Estimates from a network trained on simulations for possibly hypothetical materials (not first-principles results):

amorphous Si81Co19 oxynitride with 16% N by ML-r²SCAN+rVV10 (remark: a learned potential made the glass) → Young's modulus 88 GPa
amorphous Ge0.73Si0.27O2 by ML-r²SCAN+rVV10 (remark: a learned potential made the glass) → Young's modulus 48.7 GPa
amorphous S69Sb31 by ML-r²SCAN+rVV10 (remark: a learned potential made the glass) → Young's modulus 18.9 GPa
amorphous Si0.54B0.46OxNy (N/(N+O) = 0.15) by ML-r²SCAN+rVV10 (remark: a learned potential made the glass) → Young's modulus 58 GPa